Estimates for ideal, clean interfaces

We ran ML-predicted r2SCAN+rVV10 on the tetragonal MnPd(110)/rhombohedral PtTe(0001) interface and found that its work of separation is 1.5 J/m^2.
When R-3m Y2C(0001) on Fm-3m ZrC(100) is calculated with ML-predicted r2SCAN+rVV10, the work of separation is 2.2 J/m^2.
We ran ML-predicted r2SCAN+rVV10 on the cubic Ir(111)/cubic BeSe(111)A interface (remark: this method failed a lab check: work of separation) and found that its work of separation is 2 J/m^2.
When the cubic Ca(111)/cubic RuSi(100) interface is calculated with ML-predicted r2SCAN+rVV10 (remark: this method failed a lab check: work of separation), the work of separation is 2.7 J/m^2.
We ran ML-predicted r2SCAN+rVV10 on P-421c Pd4Se(100) on Cmcm DyCl3(021) (remark: this method failed a lab check: work of separation) and found that its work of separation is 0.6 J/m^2.
We ran ML-predicted r2SCAN+rVV10 on the orthorhombic Ni<sub>2</sub>Si(001)/orthorhombic HfGe<sub>2</sub>(010) interface and found that its work of separation is 3.6 J/m^2.
When the monoclinic TiS<sub>3</sub>(001)/trigonal Ba<sub>3</sub>MgNb<sub>2</sub>O<sub>9</sub>(11-20) interface is calculated with ML-predicted r2SCAN+rVV10, the work of separation is 0.4 J/m^2.
When the hexagonal Y<sub>5</sub>Ge<sub>3</sub>(10-10)/cubic KCl(110) interface is calculated with ML-predicted r2SCAN+rVV10 (remark: this method failed a lab check: work of separation), the work of separation is 0.7 J/m^2.
We ran ML-predicted r2SCAN+rVV10 on Fm-3m YPo(100) on P4/mbm Mo3B2(201) and found that its work of separation is 2.1 J/m^2.
When the rhombohedral Ba<sub>2</sub>BiSbO<sub>6</sub>(10-11)/rhombohedral CaPtF<sub>6</sub>(01-12) interface is calculated with ML-predicted r2SCAN+rVV10, the work of separation is 0.7 J/m^2.
When the tetragonal Ga<sub>2</sub>AsP(100) [zincblende (110)]/orthorhombic Au<sub>2</sub>O<sub>3</sub>(110) interface is calculated with ML-predicted r2SCAN+rVV10, the work of separation is 3.4 J/m^2.
We ran ML-predicted r2SCAN+rVV10 on the cubic Ir<sub>2</sub>P(111)/cubic Fe(111) interface and found that its work of separation is 4.9 J/m^2.
When Pt<sub>3</sub>Sn(111) in contact with NiSi(011) is calculated with ML-predicted r2SCAN+rVV10 (remark: this method has passed no lab check, and failed one on pairs that react), the work of separation is 3.2 J/m^2.
When the cubic Si(111)/orthorhombic SiSe<sub>2</sub>(100) interface is calculated with ML-predicted r2SCAN+rVV10, the work of separation is 0.5 J/m^2.
We ran ML-predicted r2SCAN+rVV10 on the orthorhombic PtSi(101)/cubic AlAs(110) interface (remark: this method failed a lab check: work of separation) and found that its work of separation is 1.5 J/m^2.
We ran ML-predicted r2SCAN+rVV10 on the hexagonal ZrNi<sub>3</sub>(10-10)/orthorhombic AgCuS(100) interface (remark: this method failed a lab check: work of separation) and found that its work of separation is 2.5 J/m^2.